Estimated by a model fitted to DFT

We ran ML-r2SCAN+rVV10 on CuS(0001) with a NbGa3(101) overlayer and found that its work of separation per unit area is 1.78 J m⁻². When the Re(0001)–FeSi-type CoSi(001) interface is calculated with ML-r2SCAN+rVV10 (remark: this method has passed no lab check, and failed one on pairs that react), the interface separation energy is 4.3 J m⁻². When LaPt2(111) with a WN(10-10) overlayer is calculated with ML-r2SCAN+rVV10, the work of separation per unit area is 2.29 J m⁻². When In4Se3(010) with an YSe(100) overlayer is calculated with ML-r2SCAN+rVV10 (remark: this method failed a lab check: work of separation), the work of separation per unit area is 0.6 J m⁻². We ran ML-r2SCAN+rVV10 on WB(001) with a TaB(010) overlayer and found that its work of separation per unit area is 7.06 J m⁻². We ran ML-r2SCAN+rVV10 on AlInN2(010) [wurtzite (10-10)] with a BiOCl(001) overlayer and found that its work of separation per unit area is 0.43 J m⁻². We ran ML-r2SCAN+rVV10 on PbSe(100) with a MoC(10-10) overlayer (remark: this method failed a lab check: work of separation) and found that its work of separation per unit area is 1.05 J m⁻². We ran ML-r2SCAN+rVV10 on NiSb2(110) with a hexagonal Co(10-11) overlayer and found that its work of separation per unit area is 3.04 J m⁻². When CsHgF3(100) with a Pd7Se2(10-1) overlayer is calculated with ML-r2SCAN+rVV10 (remark: this method failed a lab check: work of separation), the work of separation per unit area is 1.3 J m⁻². When NiAl(110) with a TmMg(100) overlayer is calculated with ML-r2SCAN+rVV10, the work of separation per unit area is 2.83 J m⁻². When SrSnO3(001) with a Ni3S2(10-11) overlayer is calculated with ML-r2SCAN+rVV10 (remark: this method failed a lab check: work of separation), the work of separation per unit area is 0.86 J m⁻². We ran ML-r2SCAN+rVV10 on Ag(110) with a CoGe2(110) overlayer and found that its work of separation per unit area is 2.06 J m⁻².